Machine-learning estimates, not calculations

Compound  Space group  Case  Theory  Remark  Result
hexagonal La2O3  -  Nb on La's site next to interstitial O  ML-estimated HSE06  shallow levels aren't counted  -2/-3 charge-state transition energy above the VBM 5.15 eV
HfZrO4  Pc  C on O's site next to Sr on Hf's site, an ordered alloy  surrogate HSE06  -  pair binding energy at total charge 0 1.34 eV
hexagonal GaN  -  Ge_Ga-Mn_i pair  ML-predicted HSE06  shallow levels aren't counted  ε(+1/0) − E_V 3.12 eV
zinc-blende ZnS  -  N_i^0  ML-r2SCAN  -  rate-limiting migration barrier 1.41 eV